Estimates for ideal, clean interfaces

We ran ML-predicted r²SCAN+rVV10 on Ti₃Al(0001) deposited on FeNi₃(110) and found that its work of separation is 5.15 J m-2. We ran ML-predicted r²SCAN+rVV10 on PtSn₂(111) deposited on TiO₂(101) [P4₂/mnm] (remark: this method failed a lab check: work of separation) and found that its work of separation is 0.66 J m-2. We ran ML-predicted r²SCAN+rVV10 on ZrSi₂(021) deposited on LaSeF(0001) (remark: this method failed a lab check: work of separation) and found that its work of separation is 0.79 J m-2. We ran ML-predicted r²SCAN+rVV10 on LaPd₃(100) deposited on Ni₃B(010) and found that its work of separation is 3.44 J m-2. When CdAs₂(100) deposited on BiCuS₂(100) is calculated with ML-predicted r²SCAN+rVV10, the work of separation is 0.64 J m-2. We ran ML-predicted r²SCAN+rVV10 on Os(0001) deposited on Zr₂Ni(101) and found that its work of separation is 4.7 J m-2. When PtGe₂(110) deposited on Cs(100) is calculated with ML-predicted r²SCAN+rVV10, the work of separation is 1.11 J m-2. When Sb₂Te(0001) deposited on Ni₂Ge(100) is calculated with ML-predicted r²SCAN+rVV10, the work of separation is 1.24 J m-2. When R-3m PdCoO2(01-12) on P21/m Pt6Si5(001) is calculated with ML-predicted r²SCAN+rVV10, the work of separation is 2.85 J m-2. When Nb(100) deposited on Sr₂TiO₄(001) is calculated with ML-predicted r²SCAN+rVV10 (remark: this method failed a lab check: work of separation), the work of separation is 1.48 J m-2. When I4/mmm MoSi2(110) on I4/mmm OsAl2(101) is calculated with ML-predicted r²SCAN+rVV10 (remark: this method failed a lab check: work of separation), the work of separation is 3.19 J m-2. We ran ML-predicted r²SCAN+rVV10 on LaSF(001) deposited on Bi₂O₂Se(103) and found that its work of separation is 0.99 J m-2.